Formula, Space group, Case, Functional, Remark, Result
MgNiAu, Pnma, -, ML-r2SCAN, -, hyperbolic window width 0.000 eV
Ag2CdGeS4, I-42m, evaluated at temperature T = 300 K, ML-r2SCAN, -, phonon thermal diffusivity D_ph 0.392 mm²/s
Ni6CrOs2O12, C2/m, -, ML-r2SCAN, -, highest LO phonon frequency at Γ 720 cm-1
Cs3CoNp2O9, P-3m1, -, ML-r2SCAN, -, formation energy with SOC -2.53 eV atom⁻¹
SrPtSi2, Cmcm, -, ML-r2SCAN, -, ε_2^inter(0.5 eV) 40.6
Na2La2TiBi3O12, R32, -, ML-r2SCAN, -, net magnetic moment μ 0.000 μ_B/atom
Pt(001) deposited on SiO2(111) (α-cristobalite structure), -, -, ML-r2SCAN+rVV10, this method failed a lab check, interfacial work of adhesion (bounded above by 2γ of the metal) 0.79 J/m2
Mg2NiAg2, C2/m, -, ML-r2SCAN, -, absorption cross section per unit volume of a small sphere in water from 400 to 700 nm 18.1 μm²/μm³
Rb2PtAu3Sb4, Cm, -, ML-r2SCAN+rVV10, -, wavelength of the dip in R(λ) 571 nm
NbRh2Zn, P4/mmm, -, ML-r2SCAN, -, hyperbolic window width 0.000 eV
Mg2AsN3, Cmc2_1, Zn_i defect, "ML-r2SCAN, against HSE06's band edges", -, depth of the deepest CTL from the closest band edge 1.26 eV
V2IrGe, Ama2, -, ML-r2SCAN, "probably metallic, and in good metals electrons carry most of the heat", minimum lattice thermal conductivity κ_min 1.18 W/mK